Surrogate-model predictions

[ML-estimated hybrid DFT (HSE06)] 4H-carborundum, Mg_{Si}-S_{C}: binding energy (positive if they attract) (Fermi level at the valence band's top) = 0.86 eV
[surrogate hybrid DFT (HSE06)] wurtzite BeO (space group P63mc), Hf on Be's site next to Se on O's site (remark: shallow levels aren't counted): transition level above valence band (+3/+2) = 0.4 eV